Estimates, from a fitted model

For each compound: ML-estimated thermal conductivity κ [W m⁻¹ K⁻¹]; ML-estimated θ_D [kelvins]; ML-estimated enthalpy of formation [eV/atom]; ML-estimated volume per atom [Å³]; ML-estimated shear modulus [GPa]
RbI0.1Cl0.9 = 1.80 157 -2.19 37.5 7.1
HoNiP4 = 6.9 451 -0.78 16.61 70
Ca1.008Mg0.984Fe0.005Sr0.0009Mn0.0021C2O6 = 5.7 581 -2.39 10.61 46.9
Ta2Pd0.94O0.06S6 = 13.1 238 -0.92 19.36 26.8
KGa2AgSe4 (space group I-42d) = 0.75 182 -0.79 26.4 12.7
BrSiF7 = 1.55 219 -2.16 15.07 8.7
ZnSiSb0.8As1.2 = 7.1 312 -0.17 23.6 39.1
FeCrO2 (space group R-3m) = 6.4 490 -1.81 10.57 62
Sc0.49Yb1.51Si2O7 = 3.87 522 -3.50 12.27 69
Li1.4Ag0.6BeSiO4 = 2.85 619 -2.64 9.88 58
La3Ga5O12 (space group Ia-3d) = 6.1 486 -2.87 12.85 71
Ca4Cr3O10Yb = 3.15 497 -3.00 12.00 68
HoMgAgAs2 (space group P-3m1) = 1.87 273 -0.89 21.8 38.2
Ni21Al6Sn2 = 16.6 413 -0.39 11.90 74
TmAsPt = 5.8 251 -1.26 19.62 54
K10Ga2Bi2Te11 = 0.498 142 -0.92 38.1 8.1
Nb7Se12 = 2.68 227 -0.99 20.5 36.8
PrNi2P2 (space group I4/mmm) = 18.7 411 -1.02 14.81 75
Cu0.68Na0.3InS0.8Te1.2 (space group I-42d) = 0.90 190 -0.53 27.0 16.5
Be2RuO4 = 9.7 648 -2.20 8.98 85
Nb3CdS6 = 2.62 287 -1.14 20.1 37.0
BeHg2S3 (space group Cmc21) = 0.89 224 -0.51 20.8 25.9
Sr0.07Pb0.93S = 1.28 197 -0.61 26.4 29.3
ScBr = 2.31 248 -1.45 25.0 21.0